Estimated by a model fitted to DFT

Compound	Method	Remark	Ideal work of separation [J/m2]
TiH₂(101) [I4/mmm] on a TiTc(100) [Pm-3m] substrate	ML-r2SCAN+rVV10	-	3.66
Bi(01-12) [R-3m] on a BiO₂(11-1) [C2/c] substrate	ML-r2SCAN+rVV10	this method failed a lab check: work of separation	1.01